Surrogate-model predictions

We ran ML-predicted r2SCAN+rVV10 on La(001) on MgF2(101) (rutile structure) (remark: this method failed a lab check: a work of adhesion's change between two substrates) and found that its work of separation is 0.7 J/m². We ran ML-predicted r2SCAN+rVV10 on a NbRu(101)/dihafnium sulfide (0001) stack and found that its work of separation is 4.2 J/m². We ran ML-predicted r2SCAN+rVV10 on a titanium aluminide (101)/niobium phosphide (001) stack and found that its work of separation is 4 J/m². We ran ML-predicted r2SCAN+rVV10 on a silver thioarsenite (11-20)/MgAl<sub>2</sub>Se<sub>4</sub>(0001) stack and found that its work of separation is 0.3 J/m². We ran ML-predicted r2SCAN+rVV10 on a zinc(0001)/aluminum(111) stack and found that its work of separation is 1.4 J/m². We ran ML-predicted r2SCAN+rVV10 on an aluminum(110)/potassium bromide (100) stack (remark: this method failed a lab check: work of separation) and found that its work of separation is 0.2 J/m². When a PtSb(10-10)/silver aluminum selenide (110) stack is calculated with ML-predicted r2SCAN+rVV10 (remark: this method failed a lab check: work of separation), the work of separation is 0.8 J/m². When a ScPt<sub>3</sub>(100)/LaMg<sub>3</sub>(100) stack is calculated with ML-predicted r2SCAN+rVV10, the work of separation is 3.4 J/m². When an AuSn(0001)/Nb<sub>3</sub>B<sub>4</sub>(001) stack is calculated with ML-predicted r2SCAN+rVV10, the work of separation is 3.2 J/m². We ran ML-predicted r2SCAN+rVV10 on Pm-3m HoRh(100) on I-42d SiO2(100) (remark: this method failed a lab check: work of separation) and found that its work of separation is 2.9 J/m². When an AlGaN<sub>2</sub>(100) [wurtzite (11-20)]/Y<sub>2</sub>MoO<sub>6</sub>(010) stack is calculated with ML-predicted r2SCAN+rVV10, the work of separation is 2.7 J/m². We ran ML-predicted r2SCAN+rVV10 on Pm-3m PrHg(110) on P63/mmc MoTe2(0001) (remark: this method failed a lab check: work of separation) and found that its work of separation is 0.9 J/m². When a tungsten carbide (10-10)/cesium auride (100) stack is calculated with ML-predicted r2SCAN+rVV10 (remark: this method failed a lab check: work of separation), the work of separation is 1.3 J/m². We ran ML-predicted r2SCAN+rVV10 on an aluminum(111)/Pt-terminated PtCoO<sub>2</sub>(0001) (delafossite structure) stack (remark: this method has passed no lab check, and failed one on pairs that react) and found that its work of separation is 5.8 J/m². We ran ML-predicted r2SCAN+rVV10 on a molybdenum(100)/thallium tetrafluoroaluminate (001) stack (remark: this method failed a lab check: work of separation) and found that its work of separation is 0.5 J/m². We ran ML-predicted r2SCAN+rVV10 on a Ti<sub>3</sub>AlN(110)/HgCdO<sub>2</sub>(11-1) stack (remark: this method failed a lab check: work of separation) and found that its work of separation is 4.5 J/m². When a CZTS(001)/calcium oxide (100) stack is calculated with ML-predicted r2SCAN+rVV10, the work of separation is 1 J/m². We ran ML-predicted r2SCAN+rVV10 on a chromium monoboride (010)/Ag<sub>2</sub>SiS<sub>3</sub>(001) stack (remark: this method failed a lab check: work of separation) and found that its work of separation is 2.1 J/m². When Cmcm ScGe2(010) on Pm-3m TmTl(110) is calculated with ML-predicted r2SCAN+rVV10, the work of separation is 2.2 J/m². When a lithium oxide (111)/boron phosphide (111)B stack is calculated with ML-predicted r2SCAN+rVV10, the work of separation is 1.3 J/m². When a hexagonal cobalt(10-11)/Pt<sub>3</sub>Si(10-1) stack is calculated with ML-predicted r2SCAN+rVV10, the work of separation is 3.8 J/m². When a silver hexafluorotantalate (001)/ferric oxide (10-11) stack is calculated with ML-predicted r2SCAN+rVV10, the work of separation is 1 J/m². When an AgYTe<sub>2</sub>(101)/lithium niobate (11-20) stack is calculated with ML-predicted r2SCAN+rVV10, the work of separation is 1.1 J/m². We ran ML-predicted r2SCAN+rVV10 on a Ti<sub>5</sub>Se<sub>4</sub>(100)/nickel(II) sulfide (02-21) stack and found that its work of separation is 1.2 J/m². We ran ML-predicted r2SCAN+rVV10 on a Sr<sub>3</sub>As<sub>4</sub>(010)/indium nitride (11-20) stack and found that its work of separation is 0.9 J/m². When an yttrium monoselenide (100)/copper indium telluride (001) stack is calculated with ML-predicted r2SCAN+rVV10 (remark: this method failed a lab check: work of separation), the work of separation is 1.1 J/m². We ran ML-predicted r2SCAN+rVV10 on a niobium diboride (10-11)/Nb<sub>3</sub>Au(110) stack and found that its work of separation is 4.2 J/m². When a tantalum hemicarbide (10-10)/thorium monoselenide (100) stack is calculated with ML-predicted r2SCAN+rVV10, the work of separation is 3.4 J/m². We ran ML-predicted r2SCAN+rVV10 on a titanium silicon carbide (0001)/manganese phosphorus trisulfide (001) stack (remark: this method failed a lab check: work of separation) and found that its work of separation is 3.3 J/m². We ran ML-predicted r2SCAN+rVV10 on a tetragonal yttrium disilicide (101)/iron platinum (001) stack and found that its work of separation is 4.8 J/m². When a nickel(111)/La<sub>2</sub>BiO<sub>2</sub>(103) stack is calculated with ML-predicted r2SCAN+rVV10, the work of separation is 1.8 J/m². We ran ML-predicted r2SCAN+rVV10 on a copper(111)/dinickel boride (101) stack and found that its work of separation is 3.6 J/m².